# Properties predicted by machine learning

With ML-r²SCAN, we obtain for the magnesium calcium oxide MgCaO2 (Pmc2_1) a largest thickness coupling k2 of 19.55 %.